Formula & Space group & Functional & Clamped-ion dielectric permittivity ε(∞) \\
\hline
Mn3Cr3O8 & C2/m & ML-HSE06 hybrid DFT & 4.61 \\
LaYCo2O6 & Pmc21 & ML-r2SCAN+U and HSE06 & 5.82 \\